Surrogate-model predictions

crystal, symmetry, system, method, remark, result
Cu2O, Pn-3m, Cl_O-Cl_O pair, surrogate HSE06, shallow levels aren't counted, ε(0/-2) − E_V 1.69 eV
cubic Sc2O3, -, nearest-neighbor pair of an O_Sc substitution and substitutional Li on the Sc sublattice, surrogate HSE06, shallow levels aren't counted, position of the -5/-7 level above the VBM 5.63 eV
diamond, -, C interstitial beside substitutional Ru on the C sublattice, ML-estimated HSE06, shallow levels aren't counted, location of ε(0/-1) above the valence band edge 4.12 eV
m-HfO2, -, W substituting for Hf beside a Te_O substitution, ML-predicted HSE06, shallow levels aren't counted, +8/+6 thermodynamic level (from VBM) 0.58 eV
"crystalline InGaZnO4, with Ga and Zn ordered in rows", -, first-neighbour pair formed by Ba substituting for Zn and the Sr-on-Ga substitution, estimated HSE06, shallow levels aren't counted, transition level above valence band (0/-1) 0.89 eV
α-Al2O3, R-3c, Si in place of one Al atom paired with a N atom at an interstitial site, estimated HSE06, shallow levels aren't counted, 0/-2 level relative to the VBM 6.93 eV
wurtzite GaN, P63mc, nearest-neighbor pair of substitutional manganese on the gallium sublattice and substitutional bromine on the nitrogen sublattice, ML-estimated HSE06, shallow levels aren't counted, ε(+2/+1) − E_V 0.76 eV
rock-salt MgO, -, sulfur on the oxygen site next to a hydrogen atom at an interstitial site, ML-estimated HSE06, shallow levels aren't counted, +3/+1 ionization level above the VBM 0.09 eV
2H-WSe2, -, one Mg atom in place of a host W atom and F on the Se sublattice side by side, ML-estimated HSE06, shallow levels aren't counted, transition level above valence band (0/-1) 0.31 eV
beta-Ga2O3, -, Be on Ga's site next to Te on O's site, estimated HSE06, shallow levels aren't counted, thermodynamic charge transition level (+1/-1) from the valence band 2.21 eV
silicon, -, Se on Si's site next to interstitial Co, ML-estimated HSE06, shallow levels aren't counted, position of the +2/+1 level above the VBM 0.12 eV
wurtzite AlN, P63mc, "nearest-neighbor pair of an extra, interstitial H atom and Se substituting for N", ML-estimated HSE06, shallow levels aren't counted, ε(+2/0) − E_V 2.61 eV
BN, F-43m, Zn on the B sublattice and a single N vacancy side by side, estimated HSE06, shallow levels aren't counted, ε(+2/+1) − E_V 0.93 eV
cubic GaAs, -, Ga_As-Mo_Ga complex, ML-predicted HSE06, shallow levels aren't counted, 0/-1 charge-state transition energy above the VBM 0.81 eV
CaF2, Fm-3m, Hf_Ca substitutional defect next to one Cl atom in an interstitial position, ML-estimated HSE06, shallow levels aren't counted, location of ε(+1/0) above the valence band edge 7.75 eV
wurtzite ZnO, P63mc, complex of Na occupying one Zn site and Ta at a site normally held by Zn at nearest-neighbour separation, ML-estimated HSE06, shallow levels aren't counted, transition level for +2/+1 relative to the VBM 2.17 eV
rutile GeO2, -, complex of substitutional Mg on the Ge sublattice and P on the O site, surrogate HSE06, shallow levels aren't counted, +3/+1 thermodynamic level (from VBM) 1.85 eV
α-quartz SiO2, -, P-on-Si substitution paired with a single Sr atom replacing Si at nearest-neighbour distance, ML-predicted HSE06, shallow levels aren't counted, ε(-1/-3) − E_V 7.35 eV
zinc-blende SiGe, F-43m, "Ba on Ge's site next to C on Si's site, an ordered alloy", ML-predicted HSE06, shallow levels aren't counted, thermodynamic charge transition level (+1/0) from the valence band 0.2 eV
zinc-blende InP, F-43m, S on P's site next to interstitial Na, estimated HSE06, shallow levels aren't counted, ε(+2/0) − E_V 1.32 eV
monoclinic ZrO2, -, vacancy of O next to a vacancy of O, ML-HSE06, shallow levels aren't counted, -1/-2 charge-state transition energy above the VBM 5.05 eV
HfSiO4, I41/amd, N substituting for O beside Mn substituting for Si, ML-HSE06, shallow levels aren't counted, transition level above valence band (0/-1) 3.06 eV
4H-SiC, -, Cu_i defect next to a vacancy on the Si sublattice, ML-predicted HSE06, shallow levels aren't counted, ε(0/-1) − E_V 1.6 eV
rutile (TiO2), -, one I atom in place of a host O atom and C at an interstitial site side by side, surrogate HSE06, shallow levels aren't counted, position of the +7/+5 level above the VBM 0.39 eV
rutile SnO2, -, Li on Sn's site next to N on O's site, ML-estimated HSE06, shallow levels aren't counted, (-1/-3) level measured from the valence band maximum 2.4 eV
bixbyite In2O3, Ia-3, Mo at a site normally held by In next to the Re_In substitutional defect, ML-estimated HSE06, shallow levels aren't counted, transition level above valence band (+4/+3) 1.39 eV
β-Si3N4, -, iron at a silicon site next to phosphorus in place of one silicon atom, surrogate HSE06, shallow levels aren't counted, ε(-3/-5) referenced to the valence band edge 5.7 eV